1. amorphous Se45Te38Sb11Si6: ML-DFT-HSE06 (remark: a learned potential made the glass) predicted energy gap excluding band tails 1.5 eV
2. amorphous Ga34S31Sb20Se15: ML-r2SCAN+D3 (remark: a learned potential made the glass) predicted energy gap excluding band tails 1.6 eV
3. amorphous La2O3/Ta2O5-doped SiO2 (14.5 mol% La2O3 and 6 mol% Ta2O5): ML-DFT-r2SCAN (remark: a learned potential made the glass) predicted band gap (tail states included) 4.3 eV
4. amorphous Y61Sb30Mg9 oxide: ML-DFT-r2SCAN (remark: a learned potential made the glass) predicted band gap (tail states included) 3.5 eV